According to ML-r2SCAN+rVV10, F-43m ZnS(110) on P6/mmm LaGa2(10-12) (remark: this method failed a lab check) has a work of separation of 1.5 J/m^2.
At the ML-r2SCAN+rVV10 level, I4/mmm MoSi2(001) on P-3m1 SnSe2(0001) (remark: this method failed a lab check) shows a work of separation of 1.1 J/m^2.
According to ML-r2SCAN+rVV10, cubic zinc selenide (100) on top of rhombohedral RbSmO2 (10-14) (remark: this method failed a lab check) has a work of separation of 0.9 J/m^2.
At the ML-r2SCAN+rVV10 level, orthorhombic Ba3P4 (010) on top of hexagonal technetium (0001) (remark: this method failed a lab check) shows a work of separation of 2.0 J/m^2.
At the ML-r2SCAN+rVV10 level, tetragonal KAgO (101) on top of tetragonal cadmium diarsenide (110) (remark: this method failed a lab check) shows a work of separation of 0.8 J/m^2.
According to ML-r2SCAN+rVV10, cubic TmIn3 (100) on top of orthorhombic cadmium diphosphide (100) (remark: this method failed a lab check) has a work of separation of 1.1 J/m^2.
According to ML-r2SCAN+rVV10, orthorhombic zirconia (100) on top of orthorhombic Bi2TeO6 (010) (remark: this method failed a lab check) has a work of separation of 2.4 J/m^2.
At the ML-r2SCAN+rVV10 level, orthorhombic lead zirconate (001) on top of tetragonal magnesium tantalate (101) (remark: this method failed a lab check) shows a work of separation of 1.8 J/m^2.
According to ML-r2SCAN+rVV10, Im-3m Nb(100) on Pnnm PdBi2(010) (remark: this method failed a lab check) has a work of separation of 2.6 J/m^2.
According to ML-r2SCAN+rVV10, rhombohedral Ba3Nb2O8 (01-12) on top of cubic TbNiSb (110) (remark: this method failed a lab check) has a work of separation of 1.1 J/m^2.
According to ML-r2SCAN+rVV10, R-3m MoB2(10-14) on F-43m AlP(111)A (remark: this method failed a lab check) has a work of separation of 2.1 J/m^2.
According to ML-r2SCAN+rVV10, cubic yttrium monoselenide (100) on top of orthorhombic dimolybdenum carbide (111), lattice match 2 (remark: this method failed a lab check) has a work of separation of 2.3 J/m^2.
According to ML-r2SCAN+rVV10, tetragonal molybdenum disilicide (001) on top of cubic strontium zirconate (100) (remark: this method failed a lab check) has a work of separation of 1.7 J/m^2.
At the ML-r2SCAN+rVV10 level, Fm-3m CsH(100) on P213 CoSi(111) (remark: this method failed a lab check) shows a work of separation of 1.4 J/m^2.
According to ML-r2SCAN+rVV10, P-3m1 Ge2Sb2Te5(0001) on Pm-3m MgPd(110) (remark: this method failed a lab check) has a work of separation of 1.0 J/m^2.
At the ML-r2SCAN+rVV10 level, trigonal Li2CeP2 (10-11) on top of orthorhombic tin monosulfide (100) (remark: this method failed a lab check) shows a work of separation of 0.6 J/m^2.